Compound; Space group; System; Functional; Remark; Result
BiScO3; P-1, triclinic; iridium on the oxygen site (Ir(O)), at the defect's most favorable μ limit; ML-r2SCAN with HSE06 band edges; further charges may be stable; formation energy with the Fermi level at midgap 4.10 eV
TaGaFe2O6; I4/m, tetragonal; iron monovacancy (V(Fe)), at the defect's most favorable μ limit; ML-r2SCAN with HSE06 band edges; further charges may be stable; formation energy with the Fermi level at midgap 0.15 eV
Nb2Cs5S4Cl9; Immm, orthorhombic; selenium on the chlorine site (Se(Cl)), at the defect's most favorable μ limit; ML-r2SCAN+rVV10 with HSE06 band edges; further charges may be stable; formation energy with the Fermi level at midgap 0.92 eV
indium(III) telluride (In2Te3); R3m, rhombohedral; nickel on the tellurium site (Ni(Te)); an ML model of the study of a defect (r2SCAN+rVV10, against HSE06's band edges); further charges may be stable; ΔHf of the defect at EF = E_VBM + Eg/2 in its most favorable growth limit 1.82 eV